Throughout this document, values are a machine-learned model's estimates of what the named functional would produce, not calculations or measurements. Some random noise has been added.

For reference, the ML-predicted HSE06 binding energy (positive if they attract) (between neutral defects) for a defect pair of substitutional bismuth on the oxygen site and substitutional hydrogen on the oxygen site in MgO (Fm-3m) is about 1.6 eV.
Note that the ML-predicted HSE06 binding energy Eb (neutral pair from neutral constituents, > 0 is attractive) for interstitial Zr adjacent to an As atom occupying an O lattice site (Zrᵢ–As_{O}) in zircon-type ZrSiO₄ is about 4.8 eV.
Our ML-predicted r²SCAN estimate of the interfacial segregation energy for an extra boron atom between lattice sites at the interface that Si(110) forms with Pd (fcc) (remark: an idealized interface) is -2.9 eV.
Going by ML-predicted HSE06, the interstitial-to-cluster binding energy for interstitial tungsten attached to a vacant site bordered by three B in substitutional positions in Ge (germanium) (remark: all defects neutral) should be 5.15 eV.
Next is a substitutional magnesium atom at the buried interface of ZrGe2-covered SiGe(110) (remark: an idealized interface), where ML-predicted r²SCAN puts the interface segregation energy at -2.07 eV.
We report the ML-predicted HSE06 binding energy (positive if they attract) (between neutral defects) for the Hf interstitial next to Mn at a substitutional site in diamond-cubic germanium (Fd-3m, #227) as about 2.70 eV.
In ML-predicted r²SCAN, the segregation energy per atom (most stable interface position minus a position inside the semiconductor) associated with an interstitial copper atom at the boundary between Si(111) and a film of Ti3Rh5 (relaxed from COD 1523696) (remark: an idealized interface) is -1.2 eV.
For a system consisting of the Co(0001)/MoSi2(001) junction incorporating an amount of nitrogen equivalent to 0.42 ML (remark: not checked against measurements), the ML-predicted r²SCAN impurity-modified work of separation is 2.6 J/m2.
For 1L-WSe2 containing one copper atom adsorbed on the sheet and one titanium atom adsorbed on the sheet as nearest neighbours, the binding energy (separated minus paired, all defects neutral) at the ML-predicted HSE06 level of theory is 1.12 eV.
The ML-predicted HSE06 value of the binding energy (positive if they attract) (between neutral defects) for a vacancy of Zn next to O on Te's site in ZnTe (F-43m) is 0.6 eV.
The ML-predicted r²SCAN prediction for the segregation energy (dopant energy at the best interface site minus that inside the semiconductor) of an extra nitrogen atom between lattice sites at the Ge(111) face beneath a layer of CuZn (remark: an idealized interface) is -1.4 eV.
Within the ML-predicted r2SCAN+rVV10 approximation, the work of separation after relaxation for SrMoO3(110) coated with Ag(001), with hydrogen impurities at 2.3e14 cm⁻² at the boundary (remark: this method has passed no lab check, and failed one on pairs that react) takes the value about 0.84 J/m2.
In this work, the relaxed film-substrate work of separation for Rh(001)/bixbyite-type In2O3(110) with chlorine at a dose of 7.6e14 cm^-2 between film and substrate (remark: not checked against measurements) at the ML-predicted r²SCAN level is about 0.14 J/m2.
In the ML-predicted r²SCAN description of the Au(001)/Al-terminated Nb2AlC(0001) boundary decorated with nitrogen at 5.0 atoms per nm² (remark: not checked against measurements), the interfacial work of separation is 2.1 J/m2.
For the complex formed by a Sr substitutional on Si and Li at an interstitial site in 4H-SiC (P63mc, hexagonal), the ML-predicted HSE06 binding energy (positive if they attract) (between neutral defects) is 2.9 eV.
The segregation energy (best interface site versus semiconductor bulk, negative values favour pile-up) that ML-predicted r²SCAN assigns to one arsenic atom in place of a host Si atom at the boundary between Si(001) and a film of HfGe2 (remark: an idealized interface) is -1.20 eV.
Property: complex binding energy (neutral defects, positive if bound); system: the complex formed by Pt in an interstitial position and Sc in an interstitial position in rhombohedral perovskite AlLaO3; ML-predicted HSE06 value: 1.3 eV.
